Machine-learning estimates for possibly hypothetical materials (not calculations)

melt-quenched amorphous In12.6Zn12.2Hf8.9Ga6.9O59.3 was studied in ML-r2SCAN+rVV10 (remark: a learned potential made the glass), where its Young's modulus E equals 111 GPa.